Machine-learning estimates, not calculations

[surrogate HSE06] alpha-Al2O3 (space group R-3c), Ba on Al's site next to interstitial K: complex binding energy for total charge +1 = 0.53 eV
[ML-predicted HSE06] 2H-MoS2, single Be atom replacing Mo in the first coordination shell of the Be-on-Mo substitution (remark: shallow levels aren't counted): ε(-2/-3) measured down from the conduction band edge = 0.41 eV
[ML-HSE06] 4H-SiC (space group P63mc), F on C's site next to interstitial K (remark: shallow levels aren't counted): +3/+2 ionization level above the VBM = 0.4 eV
[ML-HSE06] diamond cubic Si (space group Fd-3m), S_Si-Fe_i pair (remark: shallow levels aren't counted): ε(+1/0) − E_V = 0.68 eV